Neural-network predictions for materials that may not exist (not first-principles results).

- SnO2 in Pnnm, Sn–O antisite pair, charge: 0: ML-DFT (r2SCAN) antisite pair formation energy (nearby sites) 11.54 eV
- a-Si0.38La0.36Ta0.26O1.95: ML-DFT (r2SCAN) (remark: a learned potential made the glass) per-atom formation energy -3.25 eV atom⁻¹
- La4Te6As2Se5 in P21: ML-hybrid DFT (HSE06) electronic contribution to the dielectric constant 11.8
- a-Al0.78Ta0.22O1.72: ML-r2SCAN+rVV10 (remark: a learned potential made the glass) mass density (ρ) 4.73 g/cm3